Estimates for ideal, clean interfaces

When Pb(111) deposited on ZnWO4(010) (wolframite structure) is calculated with surrogate r2SCAN+rVV10 (remark: this method failed a lab check: a work of adhesion's change between two substrates), the work of separation is 0.47 J/m2.
When Li(110) deposited on Mo-terminated MoB2(0001) (rhombohedral MoB2 structure) is calculated with surrogate r2SCAN+rVV10 (remark: this method has passed no lab check, and failed one on pairs that react), the work of separation is 2.08 J/m2.
We ran surrogate r2SCAN+rVV10 on rhombohedral RbTmO2(0001) with a hexagonal Sc5Ge3(0001) overlayer (remark: this method failed a lab check: work of separation) and found that its work of separation is 0.43 J/m2.
When cubic PdAs2(111) with a tetragonal V8N(100) overlayer is calculated with surrogate r2SCAN+rVV10, the work of separation is 3.78 J/m2.
When cubic Rb2S(111) with a cubic Ta(110) overlayer is calculated with surrogate r2SCAN+rVV10 (remark: this method failed a lab check: work of separation), the work of separation is 0.3 J/m2.
When Pm-3m Pd3Sn(100) on I41/amd Mo2N(001) is calculated with surrogate r2SCAN+rVV10, the work of separation is 3.45 J/m2.
We ran surrogate r2SCAN+rVV10 on orthorhombic Ag2GeO3(010) with a monoclinic InNbO4(010) overlayer and found that its work of separation is 1.47 J/m2.
We ran surrogate r2SCAN+rVV10 on tetragonal ZnAl2Te4(100) with a tetragonal FePt(001) overlayer (remark: this method failed a lab check: work of separation) and found that its work of separation is 1.66 J/m2.
We ran surrogate r2SCAN+rVV10 on cubic DyH2(111) with a hexagonal Pd2Si(0001) overlayer and found that its work of separation is 2.77 J/m2.
When orthorhombic PtGe(001) with a trigonal Sc2C(01-11) overlayer is calculated with surrogate r2SCAN+rVV10, the work of separation is 2.9 J/m2.
We ran surrogate r2SCAN+rVV10 on cubic SrSe(100) with an orthorhombic Ga(001) overlayer (remark: this method failed a lab check: work of separation) and found that its work of separation is 0.62 J/m2.
When cubic V(110) with an orthorhombic CoB(001) overlayer is calculated with surrogate r2SCAN+rVV10, the work of separation is 5.44 J/m2.